# Learned estimates of DFT results for possibly hypothetical materials

[ML-r2SCAN, without spin-orbit coupling, over all directions] zinc-blende SnSi: mean electron effective mass = 0.220 m_e
[ML-DFT-r2SCAN] intermetallic Ni3Co2W5 (space group P63/mmc): shear modulus = 125 GPa
[ML-DFT-r2SCAN] nickel indium carbide (NiIn4C2) (space group Fddd): predicted band gap = 0.00 eV
[ML-DFT-r2SCAN] intermetallic CsPtAg (space group P4/nmm): plasma frequency = 2.67 eV
[ML-r2SCAN+rVV10 with HSE06 band edges] titanium disilicide (010) [Cmcm] deposited on lithium iodide (100) (remark: this method failed a lab check): electron barrier = 1.92 eV
[ML-r2SCAN+rVV10] magnesium diboride (10-10)/cubic carbon(111) junction, lattice match 2 (remark: this method failed a lab check): work of separation = 5.82 J/m²
[ML-DFT-r2SCAN] melt-quenched amorphous Co64Zr20Ga16 (remark: a learned potential made the glass; the modulus is about 15% above a fully relaxed glass's): Young's modulus = 127 GPa
[an ML model of a learned potential] glassy As33Se28S16Te12Si11: density = 3.76 g/cm³